A fitted model's guesses:

According to ML-r2SCAN, Y5ScAl2In2Ga18 in Cmcm has a density of 6.2 g/cm³.

According to ML-r2SCAN, RuSr3NiO6 in R-3c has a Poisson ratio of 0.29.

According to ML-r2SCAN + spin-orbit coupling, C16H11NO3 in P-1 has a conduction spin splitting coefficient α of 0.000 eV Å.

According to ML-r2SCAN, a neutral Nb vacancy defect (Vac_Nb) in Nb20Mn3La3B9C3 in P3 (Nb-rich limit) has a change of net moment of 0.0 μB.

According to ML-r2SCAN, AuAgLa2B2 in P-6m2 has a reflectance (650 nm) of 58 %.

At the ML-r2SCAN level, Mn5Y4Li6H30 in C2/m shows a magnetisation of 0.06 T.

According to ML-r2SCAN, MoIr4Pt4 in I4/mmm has a lowest plasma frequency of 5.2 eV.

At the ML-r2SCAN level, In11Mg3 in Immm shows an interband ε2 (0.5 eV) of 197.

At the ML-r2SCAN level, Nb4Ni5O15 in P-3c1 shows a highest longitudinal phonon frequency at gamma of 841 cm-1.

At the ML-r2SCAN with HSE06 band edges level, a substitutional vanadium impurity at the Sc site in NbScO4 in P2/c (remark: further charges may be stable) shows a transition level below conduction band (+1/0) of 2.4 eV.

According to ML-HSE06+D3, CsBr2 in Pnna has a volume of 40 Å³/atom.

At the ML-r2SCAN level, Pd5Ni7 in C2/m shows a cohesive energy of 4.4 eV/atom.